Surrogate-model predictions

According to surrogate DFT-HSE06, a complex of K in an interstitial position and H in an interstitial position (K_i–H_i) in cubic indium oxide has a binding energy Eb for Fermi level in the middle of the gap (positive means attraction) of -0.19 eV.
At the estimated DFT-HSE06 level, a complex of a native O interstitial and substitutional S on the O site (O_i–S_O) in monoclinic gallium oxide shows a binding energy Eb for (S_O-O_i)^{2-} formed from S_O^{0} + O_i^{2-} (positive means attraction) of 0.48 eV.
According to ML-estimated DFT-HSE06, a complex of Mn in an interstitial position and substitutional Mn on the Al site (Mn_i–Mn_Al) in aluminum nitride has a binding energy Eb for (Mn_Al-Mn_i)^{2+} formed from Mn_Al^{0} + Mn_i^{2+} (positive means attraction) of 1.32 eV.
At the estimated DFT-HSE06 level, a complex of F in an interstitial position and a substitutional Sn atom (F_i–Sn_Ge) in germanium shows a binding energy Eb for neutral defects (positive means attraction) of -0.01 eV.
According to ML-estimated DFT-HSE06, a complex of substitutional Sc on the Ga site and substitutional La on the Ga site (ScGa–LaGa) in gallium nitride has a binding energy Eb for (La_Ga-Sc_Ga)^{0} formed from La_Ga^{0} + Sc_Ga^{0} (positive means attraction) of 0.03 eV.
According to ML-estimated DFT-HSE06, a complex of substitutional Se on the O site and substitutional Ca on the Hf site (SeO–CaHf) in monoclinic hafnium oxide (P21/c) has a binding energy Eb for (Ca_Hf-Se_O)^{0} formed from Ca_Hf^{2-} + Se_O^{2+} (positive means attraction) of 1.7 eV.
At the ML-estimated DFT-HSE06 level, a complex of Li in an interstitial position and substitutional Ca on the Al site (Li_i–Ca_Al) in sapphire (alumina) shows a binding energy Eb for neutral defects (positive means attraction) of 7.66 eV.
According to surrogate DFT-HSE06, a complex of substitutional Ca on the B site and an As-on-B antisite (CaB–AsB) in c-boron arsenide has a binding energy Eb for neutral defects (positive means attraction) of 1.32 eV.
At the ML-predicted DFT-HSE06 level, a complex of substitutional Sb on the Si site and substitutional Mg on the Si site (SbSi–MgSi) in α-quartz silica (P3221) shows a binding energy Eb for (Mg_Si-Sb_Si)^{1+} formed from Mg_Si^{0} + Sb_Si^{1+} (positive means attraction) of 1.22 eV.
At the ML-DFT-HSE06 level, a complex of substitutional S on the O site and substitutional C on the Ge site (SO–CGe) in argutite (germanium dioxide) shows a binding energy Eb for (C_Ge-S_O)^{4+} formed from C_Ge^{0} + S_O^{4+} (positive means attraction) of 2.81 eV.
At the ML-estimated DFT-HSE06 level, a complex of substitutional Ni on the Be site and substitutional Mg on the Be site (NiBe–MgBe) in wurtzite beryllium oxide (P63mc) shows a binding energy Eb for (Mg_Be-Ni_Be)^{1-} formed from Mg_Be^{0} + Ni_Be^{1-} (positive means attraction) of 0.19 eV.
According to ML-predicted DFT-HSE06, a complex of Co in an interstitial position and substitutional Fe on the Hf site (Co_i–Fe_Hf) in ordered Hf0.5Zr0.5O2 (Pc) (ordered arrangement of the alloy atoms) has a binding energy Eb for (Fe_Hf-Co_i)^{1+} formed from Fe_Hf^{1-} + Co_i^{2+} (positive means attraction) of 0.89 eV.
At the ML-estimated DFT-HSE06 level, a complex of substitutional Li on the Ga site and substitutional La on the Ga site (LiGa–LaGa) in gallium arsenide shows a binding energy Eb for (La_Ga-Li_Ga)^{2-} formed from La_Ga^{0} + Li_Ga^{2-} (positive means attraction) of 0.12 eV.
According to ML-estimated DFT-HSE06, a complex of Ni in an interstitial position and substitutional Lu on the Ti site (Ni_i–Lu_Ti) in tetragonal strontium titanate (I4/mcm) has a binding energy Eb for (Lu_Ti-Ni_i)^{0} formed from Lu_Ti^{1-} + Ni_i^{1+} (positive means attraction) of 0 eV.
According to surrogate DFT-HSE06, a complex of substitutional Si on the Zr site and substitutional S on the O site (SiZr–SO) in monoclinic zirconia (P21/c) has a binding energy Eb for Fermi level in the middle of the gap (positive means attraction) of 1.62 eV.
At the ML-estimated DFT-HSE06 level, a complex of a vacancy on the Sb sublattice and substitutional K on the Ga site (VSb–KGa) in gallium antimonide shows a binding energy Eb for (K_Ga-V_Sb)^{1+} formed from K_Ga^{0} + V_Sb^{1+} (positive means attraction) of 1.67 eV.
According to surrogate DFT-HSE06, a complex of substitutional Sc on the Cd site and substitutional As on the Te site (ScCd–AsTe) in cadmium telluride has a binding energy Eb for Fermi level at the conduction band minimum (positive means attraction) of 0.53 eV.
At the ML-DFT-HSE06 level, a complex of substitutional Y on the Zn site and substitutional Te on the O site (YZn–TeO) in zinc oxide shows a binding energy Eb for neutral defects (positive means attraction) of 0.03 eV.
At the surrogate DFT-HSE06 level, a complex of Li in an interstitial position and substitutional B on the Mg site (Li_i–B_Mg) in magnesium oxide shows a binding energy Eb for Fermi level in the middle of the gap (positive means attraction) of 0.31 eV.
According to ML-estimated DFT-HSE06, a complex of Be in an interstitial position and a substitutional Se atom (Be_i–Se_C) in cubic diamond (carbon) has a binding energy Eb for (Se_C-Be_i)^{0} formed from Se_C^{0} + Be_i^{0} (positive means attraction) of 1.02 eV.
According to ML-estimated DFT-HSE06, a complex of substitutional F on the O site and substitutional Cl on the O site (FO–ClO) in anatase (titanium dioxide) has a binding energy Eb for (Cl_O-F_O)^{8+} formed from Cl_O^{7+} + F_O^{1+} (positive means attraction) of -0.52 eV.
According to surrogate DFT-HSE06, a complex of substitutional Ga on the B site and substitutional F on the N site (GaB–FN) in boron nitride (F-43m) has a binding energy Eb for (F_N-Ga_B)^{2+} formed from F_N^{2+} + Ga_B^{0} (positive means attraction) of 0.67 eV.
According to ML-estimated DFT-HSE06, Li on Mo's site next to a vacancy of Mo in 2H-MoS2 (P63/mmc) has a binding energy Eb for neutral defects (positive means attraction) of 2.1 eV.
At the estimated DFT-HSE06 level, a complex of substitutional Pd on the Si site and substitutional Ga on the Si site (PdSi–GaSi) in 4H-silicon carbide (P63mc) shows a binding energy Eb for (Ga_Si-Pd_Si)^{0} formed from Ga_Si^{1-} + Pd_Si^{1+} (positive means attraction) of 0.48 eV.
According to ML-DFT-HSE06, a complex of a native Si interstitial and a substitutional Ag atom (Si_i–Ag_Si) in silicon has a binding energy Eb for (Ag_Si-Si_i)^{0} formed from Ag_Si^{0} + Si_i^{0} (positive means attraction) of 3.09 eV.
According to ML-DFT-HSE06, a complex of F in an interstitial position and substitutional Be on the In site (F_i–Be_In) in indium phosphide has a binding energy Eb for Fermi level at the conduction band minimum (positive means attraction) of -0.34 eV.
At the surrogate DFT-HSE06 level, a complex of substitutional Sc on the Sn site and substitutional Ca on the Sn site (ScSn–CaSn) in rutile tin dioxide shows a binding energy Eb for Fermi level at the valence band maximum (positive means attraction) of 1.11 eV.
At the ML-DFT-HSE06 level, N on O's site next to interstitial F in hexagonal La2O3 (P-3m1) shows a binding energy Eb for (N_O-F_i)^{0} formed from N_O^{1+} + F_i^{1-} (positive means attraction) of 0.95 eV.